the junction between β-Al1.25In0.25Ga0.5O3 and β-Ga0.5Al1.5O3 grown on β-Ga2O3(010) was studied in an ML model of a dielectric-dependent hybrid+SOC (remark: this method failed a lab check), where its valence band offset of β-Al1.25In0.25Ga0.5O3 with respect to β-Al1.5Ga0.5O3 equals -0.02 eV.

Within an ML model of a dielectric-dependent hybrid+SOC, the junction between KNb0.75Ta0.25O3 and Ba0.5Ca0.5Zr0.25Hf0.75O3 grown on Sr0.5Pb0.5SnO3(001) (remark: this method failed a lab check) is found to have a valence band offset of KTa0.25Nb0.75O3 with respect to Ba0.5Ca0.5Zr0.25Hf0.75O3 of 0.57 eV.